* Zn0.9375Cd0.0625Te/Al0.1875Ga0.8125As on GaAs(001): ML-HSE06 + spin-orbit coupling (remark: this method failed a lab check) electron barrier from the first layer into the second -0.47 eV
* Mg<sub>0.625</sub>Hg<sub>0.375</sub>Te/MgTe<sub>0.75</sub>Se<sub>0.25</sub>, strained to Hg<sub>0.375</sub>Mg<sub>0.625</sub>Te (001): ML-HSE06 + spin-orbit coupling (remark: this method failed a lab check) electron barrier from the first layer into the second 0.79 eV
* GaSb<sub>0.375</sub>As<sub>0.625</sub>/In<sub>0.0625</sub>Ga<sub>0.9375</sub>As<sub>0.875</sub>P<sub>0.125</sub>, strained to GaAs (110): ML-HSE06 + spin-orbit coupling (remark: this method failed a lab check) electron barrier from the first layer into the second -0.08 eV
* Ga<sub>0.5625</sub>Al<sub>0.4375</sub>N/Ga<sub>0.6875</sub>In<sub>0.3125</sub>N, strained to GaN (10−10): ML-HSE06 + spin-orbit coupling (remark: this method failed a lab check) electron barrier from the first layer into the second -1.17 eV
* Cd<sub>0.3125</sub>Zn<sub>0.6875</sub>S/Ge, strained to GaAs<sub>0.9375</sub>P<sub>0.0625</sub> (001): ML-HSE06 + spin-orbit coupling (remark: this method failed a lab check) electron barrier from the first layer into the second 0.10 eV
* In<sub>0.9375</sub>Al<sub>0.0625</sub>As<sub>0.875</sub>Sb<sub>0.125</sub>/In<sub>0.125</sub>Al<sub>0.875</sub>As<sub>0.1875</sub>Sb<sub>0.8125</sub>, strained to In<sub>0.125</sub>Al<sub>0.875</sub>Sb (001): ML-HSE06 + spin-orbit coupling (remark: this method failed a lab check) electron barrier from the first layer into the second 1.29 eV
* CdS<sub>0.0625</sub>Se<sub>0.3125</sub>Te<sub>0.625</sub>/MgTe, strained to Zn<sub>0.5</sub>Cd<sub>0.5</sub>Te (001): ML-HSE06 + spin-orbit coupling (remark: this method failed a lab check) electron barrier from the first layer into the second 1.40 eV
* Al<sub>0.8125</sub>In<sub>0.1875</sub>As/Ga<sub>0.5625</sub>In<sub>0.4375</sub>As, strained to GaAs (001): ML-HSE06 + spin-orbit coupling (remark: this method failed a lab check) electron barrier from the first layer into the second -0.51 eV
* In0.9375Ga0.0625As/In0.8125Al0.1875P on Al0.5625Ga0.4375P(001): ML-HSE06 + spin-orbit coupling (remark: this method failed a lab check) electron barrier from the first layer into the second 0.61 eV
* In0.5625Al0.4375As/In0.5Al0.3125Ga0.1875As on AlAs0.5625Sb0.4375(001): ML-HSE06 + spin-orbit coupling (remark: this method failed a lab check) electron barrier from the first layer into the second -0.13 eV
* Sn<sub>0.09375</sub>Si<sub>0.90625</sub>/Ge<sub>0.25</sub>Si<sub>0.75</sub>, strained to GaAs (001): ML-HSE06 + spin-orbit coupling (remark: this method failed a lab check) electron barrier from the first layer into the second -0.01 eV
* MgTe<sub>0.6875</sub>S<sub>0.3125</sub>/Al<sub>0.6875</sub>In<sub>0.3125</sub>As, strained to GaSb (001): ML-HSE06 + spin-orbit coupling (remark: this method failed a lab check) electron barrier from the first layer into the second -0.64 eV
* In<sub>0.25</sub>Al<sub>0.125</sub>Ga<sub>0.625</sub>As/Ge<sub>0.375</sub>Si<sub>0.625</sub>, strained to Ge (110): ML-HSE06 + spin-orbit coupling (remark: this method failed a lab check) electron barrier from the first layer into the second -0.14 eV
* GaN/In0.0625Al0.6875Ga0.25N on Al0.625Ga0.375N(0001): ML-HSE06 + spin-orbit coupling (remark: this method failed a lab check) electron barrier from the first layer into the second 0.59 eV
* Al0.125Ga0.875N/In0.0625Al0.6875Ga0.25N on Al0.125Ga0.875N(10−10): ML-HSE06 + spin-orbit coupling (remark: this method failed a lab check) electron barrier from the first layer into the second 0.37 eV
* Al<sub>0.875</sub>Ga<sub>0.125</sub>As<sub>0.4375</sub>P<sub>0.5625</sub>/Ga<sub>0.125</sub>Al<sub>0.875</sub>As, strained to In<sub>0.375</sub>Ga<sub>0.625</sub>As (001): ML-HSE06 + spin-orbit coupling (remark: this method failed a lab check) electron barrier from the first layer into the second 0.26 eV
* Ga<sub>0.6875</sub>In<sub>0.3125</sub>P/Hg<sub>0.4375</sub>Zn<sub>0.5625</sub>S<sub>0.4375</sub>Se<sub>0.5625</sub>, strained to GaAs (001): ML-HSE06 + spin-orbit coupling (remark: this method failed a lab check) electron barrier from the first layer into the second -0.97 eV
* Ga<sub>0.5</sub>In<sub>0.5</sub>P/MgSe<sub>0.6875</sub>S<sub>0.3125</sub>, strained to MgS<sub>0.1875</sub>Se<sub>0.8125</sub> (001): ML-HSE06 + spin-orbit coupling (remark: this method failed a lab check) electron barrier from the first layer into the second 0.55 eV
* Ga<sub>0.5625</sub>Al<sub>0.4375</sub>As/Al<sub>0.6875</sub>Ga<sub>0.3125</sub>As<sub>0.5625</sub>P<sub>0.4375</sub>, strained to GaP (001): ML-HSE06 + spin-orbit coupling (remark: this method failed a lab check) electron barrier from the first layer into the second -0.21 eV
* AlP0.25Sb0.75/InAs on AlP0.3125Sb0.6875(110): ML-HSE06 + spin-orbit coupling (remark: this method failed a lab check) electron barrier from the first layer into the second -0.97 eV
* InAs0.375P0.625/Hg0.25Cd0.25Mg0.5S0.4375Se0.5625 on Zn0.125Cd0.875Se(001): ML-HSE06 + spin-orbit coupling (remark: this method failed a lab check) electron barrier from the first layer into the second 0.19 eV
* AlSb/Ga<sub>0.625</sub>Al<sub>0.375</sub>Sb, strained to In<sub>0.25</sub>Al<sub>0.75</sub>Sb (110): ML-HSE06 + spin-orbit coupling (remark: this method failed a lab check) electron barrier from the first layer into the second -0.45 eV
* In0.625Ga0.375As/Hg0.1875Zn0.8125Se0.8125Te0.1875 on InP(001): ML-HSE06 + spin-orbit coupling (remark: this method failed a lab check) electron barrier from the first layer into the second 0.40 eV
* Ga<sub>0.375</sub>Al<sub>0.625</sub>As/GaAs, strained to Al<sub>0.9375</sub>Ga<sub>0.0625</sub>As (001): ML-HSE06 + spin-orbit coupling (remark: this method failed a lab check) electron barrier from the first layer into the second -0.32 eV
* Cd<sub>0.8125</sub>Zn<sub>0.1875</sub>Se/CdTe<sub>0.3125</sub>S<sub>0.6875</sub>, strained to InP (001): ML-HSE06 + spin-orbit coupling (remark: this method failed a lab check) electron barrier from the first layer into the second 0.06 eV
* Ga<sub>0.75</sub>In<sub>0.25</sub>As/Al<sub>0.4375</sub>Ga<sub>0.5625</sub>As<sub>0.25</sub>Sb<sub>0.75</sub>, strained to Al<sub>0.9375</sub>Ga<sub>0.0625</sub>As<sub>0.3125</sub>P<sub>0.6875</sub> (001): ML-HSE06 + spin-orbit coupling (remark: this method failed a lab check) electron barrier from the first layer into the second 0.13 eV
* ZnSe<sub>0.625</sub>S<sub>0.375</sub>/AlAs<sub>0.125</sub>P<sub>0.6875</sub>Sb<sub>0.1875</sub>, strained to Ge (110): ML-HSE06 + spin-orbit coupling (remark: this method failed a lab check) electron barrier from the first layer into the second 0.03 eV
* Ga<sub>0.8125</sub>In<sub>0.1875</sub>Sb/Ga<sub>0.875</sub>Al<sub>0.125</sub>Sb, strained to Al<sub>0.5</sub>Ga<sub>0.5</sub>As<sub>0.25</sub>Sb<sub>0.75</sub> (001): ML-HSE06 + spin-orbit coupling (remark: this method failed a lab check) electron barrier from the first layer into the second 0.18 eV
* In0.1875Ga0.8125P0.8125Sb0.1875/Ge on GaAs(001): ML-HSE06 + spin-orbit coupling (remark: this method failed a lab check) electron barrier from the first layer into the second -0.28 eV
* Ge<sub>0.78125</sub>Si<sub>0.21875</sub>/Ge<sub>0.59375</sub>Si<sub>0.40625</sub>, strained to Si<sub>0.34375</sub>Ge<sub>0.65625</sub> (001): ML-HSE06 + spin-orbit coupling (remark: this method failed a lab check) electron barrier from the first layer into the second -0.16 eV
* InAs/Ga<sub>0.625</sub>In<sub>0.375</sub>Sb, strained to InP (001): ML-HSE06 + spin-orbit coupling (remark: this method failed a lab check) electron barrier from the first layer into the second 0.83 eV
* Sn<sub>0.125</sub>Ge<sub>0.875</sub>/In<sub>0.3125</sub>Ga<sub>0.6875</sub>As<sub>0.6875</sub>Sb<sub>0.3125</sub>, strained to GaAs (001): ML-HSE06 + spin-orbit coupling (remark: this method failed a lab check) electron barrier from the first layer into the second -0.03 eV